Estimates, from a fitted model

Each compound, then its ML-estimated highest phonon frequency [cm⁻¹]
Mo$_{2}$SO$_{7}$, 1111
BaReF$_{9}$, 807
Fe$_{2.77}$Ti$_{0.23}$O$_{4}$ [#227], 674
Ge$_{2}$Bi$_{2}$S$_{5}$, 324
CdGaPSe, 334
Ag2ZrSe3O12, 949
calcium magnesium pyrophosphate, 1203
Nd$_{7}$Cl$_{9}$O$_{6}$, 438
KZrP5O15, 1284
ZnIn$_{0.08}$Ga$_{1.92}$Se$_{4}$ [#82], 261
Ag$_{3}$PSe$_{3}$, 383
Pr$_{0.75}$Nd$_{0.25}$B$_{5.87}$, 1209
B$_{2}$O$_{14}$SeTe$_{4}$ [#2], 1121
AlAuTe2, 310
Zr$_{10}$Si$_{6}$N, 448
K$_{2}$PtSe$_{2}$, 224